Machine-learning estimates, not calculations

crystal; system; method; defect-pair binding energy for Se_O(0) + Cr_i(+3) → Se_O–Cr_i(+3) [eV]
monoclinic Ga2O3; Se on O's site next to interstitial Cr; ML-estimated HSE06; 0.05